A fitted model's guesses for materials that may not exist:

ML-r2SCAN predicts that a (01-1)-oriented BGa7O12 surface [P-1] (from the bulk band edges) has an electron affinity of 4.6 eV.
ML-r2SCAN predicts that a (010)-oriented Ca2AlSbO6 surface [P2_1/c] has a filled surface states above valence top of 1.0 eV.
ML-r2SCAN with HSE06 band edges gives a film of Nb3Ge on Ge(100) (remark: this method failed a lab check) a hole barrier of 0.1 eV.
ML-HSE06 predicts that Zn2IF3 [Cmcm] has a refractive index of 1.7.
ML-r2SCAN predicts that a neutral vacancy on the oxygen sublattice (VO) in BiNi2ZrO6 [R3] has a change of the net moment by a vacancy of -0.01 μB.
ML-r2SCAN+U predicts that La2MgCO6 [P2_1/c] has an estimated band gap with spin-orbit coupling of 4.9 eV.
ML-HSE06 gives GaOCl [P4/nmm] an estimated least direct gap of 5.1 eV.
ML-r2SCAN+U+rVV10 shifted to the HSE06 gap predicts that CeGdCl3 [C2/m] has a birefringence at 589 nm of 0.9.